Predictions of a model fitted to DFT for possibly hypothetical materials (not calculations):

[ML-DFT-r2SCAN] tetragonal ScNi6B4 (I-42m): elastic constant C66 = 111.6 GPa
[ML-r2SCAN+rVV10] tetragonal CdScBi (I4/mmm): elastic constant C66 = 39.0 GPa
[ML-DFT-r2SCAN] tetragonal Ti4ZnSi (P4/mcc): elastic constant C66 = 71.9 GPa
[ML-r2SCAN+U] triclinic YVP2O7 (P-1): elastic constant C66 = 56.9 GPa
[ML-r2SCAN+U] triclinic Sr6La3In2FeCu6Se21 (P-1): elastic constant C66 = 24.9 GPa
[ML-r2SCAN+rVV10] Sc6PtTe3S2 (C2/m): elastic constant C66 = 44.5 GPa
[ML-r2SCAN+rVV10] orthorhombic Rb2TeF6 (Cmcm): elastic constant C66 = 10.8 GPa
[ML-DFT-r2SCAN] tetragonal Sc4Co3Ga (P4/mmm): elastic constant C66 = 64.3 GPa
[ML-r2SCAN+rVV10 and r2SCAN] orthorhombic BaSr4CaSe6 (Immm): elastic constant C66 = 25.1 GPa
[ML-DFT-r2SCAN] orthorhombic CaAlNi (Pnma): elastic constant C66 = 35.5 GPa
[ML-DFT-r2SCAN] monoclinic Ti6Ga3Pt3C10 (Pm): elastic constant C66 = 122.2 GPa
[ML-r2SCAN+rVV10 and r2SCAN] tetragonal Cd4BaS5 (I-4): elastic constant C66 = 16.3 GPa
[ML-DFT-r2SCAN] orthorhombic CaY2TiN4 (Cmcm): elastic constant C66 = 60.5 GPa
[ML-DFT-r2SCAN] Ti3Mo2Ni (P4/mmm): elastic constant C66 = 34.3 GPa
[ML-DFT-r2SCAN] Ni2IrZn (P4/mmm): elastic constant C66 = 119.6 GPa
[ML-DFT-r2SCAN] V2FeGe2 (C2/m): elastic constant C66 = 95.9 GPa
[ML-DFT-r2SCAN] orthorhombic La4Ir3Ga (Pmm2): elastic constant C66 = 20.5 GPa
[ML-r2SCAN+rVV10] triclinic C2H8AgF2O4Re (P-1): elastic constant C66 = 7.6 GPa
[ML-DFT-r2SCAN] Hf5Nb4Ni (P4/mmm): elastic constant C66 = 41.7 GPa
[ML-DFT-r2SCAN] tetragonal Zr2Ru5GaSi2 (P4/mbm): elastic constant C66 = 123.2 GPa
[ML-DFT-r2SCAN] orthorhombic La3InS6 (Pnnm): elastic constant C66 = 35.3 GPa
[ML-DFT-r2SCAN] monoclinic Sm3Pd2Au4 (C2/m): elastic constant C66 = 29.7 GPa
[ML-DFT-r2SCAN] orthorhombic La2CaSn6 (Cmmm): elastic constant C66 = 35.1 GPa
[ML-DFT-r2SCAN] monoclinic KAgV2O4H4 (P2/c): elastic constant C66 = 20.7 GPa
[ML-DFT-r2SCAN] monoclinic LaIn3N4 (P2/c): elastic constant C66 = 64.2 GPa
[ML-DFT-r2SCAN] orthorhombic Ca5Hf2As6 (Pbam): elastic constant C66 = 27.1 GPa
[ML-DFT-r2SCAN] orthorhombic CsLi4AlO4 (Cmcm): elastic constant C66 = 39.0 GPa
[ML-DFT-r2SCAN] monoclinic Sc2CrCoSi2C (Cm): elastic constant C66 = 94.5 GPa
[ML-r2SCAN+U] scheelite-type UGeO4: elastic constant C66 = 88.3 GPa
[ML-r2SCAN+rVV10] monoclinic YAgSn2S4 (P2/m): elastic constant C66 = 27.1 GPa
[ML-r2SCAN+rVV10] orthorhombic CsTbZnSe3 (Cmcm): elastic constant C66 = 18.9 GPa
[ML-DFT-r2SCAN] orthorhombic HfIr6Ga5 (Immm): elastic constant C66 = 106.4 GPa